compound & symmetry & case & theory & remark & result \\
\hline
hexagonal Cu & P6$_3$/mmc & single aluminum impurity atom & ML-r2SCAN & - & solution energy relative to the elemental solute -0.7 eV \\
orthorhombic PbCu$_2$Te$_3$ & Imm2 & (100) face & ML-r2SCAN & - & work function Φ 5.0 eV \\
triclinic MnV(P$_2$O$_7$)$_2$ & P1 & - & ML-r²SCAN+U & - & formation enthalpy -2.3 eV per atom \\
monoclinic Fe$_2$Ta$_3$O$_8$ & C2/m & - & ML-r²SCAN+U+rVV10 & - & K$_0$ 145 GPa \\
monoclinic Mn$_2$Au$_3$Br$_3$ & P2$_1$ & - & ML-r2SCAN & - & G 8 GPa \\
stillwellite-type LaGeBO$_5$ & P3$_1$ & Al substitutional on Ge & ML-HSE06 & further charges may be stable & (0/-) level relative to the valence band maximum 0.9 eV \\
tetragonal CsK$_2$TlAt$_4$ & P4/mmm & (211) face & ML-r²SCAN+rVV10 & - & ionization potential (IP) 5.0 eV \\
tetragonal CrCoPt$_2$ & P4/mmm & (111) face & ML-RPBE & - & E$_{ads}$ of CO (RPBE) -1.4 eV \\
hexagonal Nb$_4$AgC$_3$ & P6$_3$/mmc & neutral Ag monovacancy, under silver-rich conditions & ML-r2SCAN & - & formation enthalpy 1.0 eV \\
a-Ga$_{0.6}$Hf$_{0.4}$O$_{1.7}$ & - & - & ML-r2SCAN & a learned potential made the glass & static dielectric constant 14 \\
triclinic Sr$_{15}$Ca$_4$Mg$_5$Au$_8$ & P-1 & - & ML-r2SCAN & - & ω$_p$ 2.0 eV \\
tetragonal PtS & P4$_2$/m & Br substitutional on S & ML-HSE06 & further charges may be stable & (+/0) level relative to the valence band maximum 1.2 eV \\
hexagonal ZnTe & P6$_3$mc & I substitutional on Te, Δμ at the growth limit of lowest defect ΔH$_f$ & ML-r²SCAN+rVV10 with HSE06 band edges & further charges may be stable & defect formation energy E^f for a mid-gap Fermi level 0.8 eV \\
TiN(001)–YTaO$_4$(010) interface & - & - & ML-r²SCAN+rVV10 & this method failed a lab check & work of separation W$_{sep}$ 0.8 J m-2 \\
Re(0001) contact to monolayer HfS$_2$ & - & - & ML-r²SCAN+rVV10 with HSE06 band edges & this method failed a lab check & n-SBH 0.3 eV \\
bilayer CuTe2I & - & - & ML-r²SCAN+rVV10 & this method failed a lab check & ideal work of separation 0.30 J m-2 \\